Surrogate-model predictions

| Formula | Functional | Remark | Result |
|---|---|---|---|
| monoclinic In6S7(001) with a tetragonal Pt2Si(100) overlayer | estimated r²SCAN+rVV10 | this method failed a lab check: work of separation | work of interfacial separation 1.34 J/m^2 |
| Pt3Sn(111) on ReO3(110) (rhenium trioxide structure) | estimated r²SCAN+rVV10 | this method has passed no lab check, and failed one on pairs that react | work of separation (WoS) 0.55 J/m^2 |
| P-6m2 WN(10-10) on Cmc21 SrBi2Ta2O9(100) | estimated r²SCAN+rVV10 | this method failed a lab check: work of separation | work of interfacial separation 0.99 J/m^2 |
| F-43m AlAs(110) on Cmcm TlI(001) | estimated r²SCAN+rVV10 | - | work of interfacial separation 0.55 J/m^2 |